Estimates, from a fitted model

# ML-estimated polycrystalline Young's modulus [GPa]; ML-estimated bulk modulus [GPa]; ML-estimated enthalpy of formation from the elements [eV/atom]; ML-estimated melting point [K]
LiHf₂Ta₈N₈O₄ | 341 245 -1.75 2500
Er₀.₁₆Dy₁.₈₄O₃ | 176 150 -3.87 2500
SrB₂H₁₄O₂ (Pnc2, no. 30) | 23.1 16.7 -0.55 470
InPd3 | 143 157 -0.48 1600
Bi₃Ta₄Al | 109 95 -0.05 1500
Ta₂AlGe | 226 188 -0.34 2000
TiNbTaMoVC₅ | 478 298 -0.62 2800
CsAs₄O₆H | 26.7 18.3 -1.36 680